Estimates, from a fitted model

Table. ML-estimated linear thermal expansion coefficient [10⁻⁶/K].
Ge1 In2 S6 Zn1 [R3], 10
lutetium nickel silicide (LuNiSi2), 11
Ba0.9Cu0.1LiF2.8O0.1, 22
Cr2 O8 Sn1, 13
NbPdGa, 9
lithium titanium selenide (Li2TiSe3) [C2/m], 25
Zr1.92Ti0.08CS, 9
gadolinium terbium cobalt oxide (Gd0.9Tb0.1CoO2.968), 9
intermetallic Fe0.63Mn0.37, 12
Al2 Ba2 In4 Se15 Sn2, 11
Al0.783Si0.261Ni0.904Pt0.048, 13
B4 Ge3 O12, 12
NaCu2O4, 19
NiBi0.06Sb0.94 [P4/mmm], 13
Ca2 N8 Si5, 4.5
WSi12, 7.5